Surrogate-model predictions for materials that may not exist (not first-principles results).

We ran ML-DFT-r2SCAN on Co₇₁P₁₈Ni₁₁ glass (remark: a learned potential made the glass) and found that its formation energy is -0.1 eV atom⁻¹.
When the (10-14) surface of IrAu (space group R-3m) is calculated with ML-DFT-r2SCAN, the work function is 5.3 eV.
When the Y₅Si₃–CdTe(110) interface is calculated with ML-r2SCAN with HSE06 band edges (remark: this method failed a lab check), the Φ_Bn is -0.1 eV.
We ran ML-HSEsol on NaMgZnCaInSe₅ (space group Pm, #6) and found that its E_form is -1.2 eV atom⁻¹.